Predictions of a model fitted to DFT for materials that may not exist (not calculations).

formula  space group  method  resistivity ρ at 300 K [micro-ohm cm]
cubic Co3Ge  Pm-3m  ML-GGA-PBEsol  20.4
Zn8Co2Ir3  I4/mmm  ML-GGA-PBEsol  24.5
cubic Ru10Ir17  F-43m  ML-PBEsol+SOC  14.3
trigonal Ta2Tc  P-3m1  ML-r²SCAN  6.8
ErCo2Ge2  I4/mmm  ML-GGA-PBEsol  17.6
OsO2Br2  I4/mmm  ML-r²SCAN  23.5
Sr2PdGe3  P6/mmm  ML-r²SCAN  34.2
hexagonal Ba4CuN3  P-6m2  ML-r²SCAN  106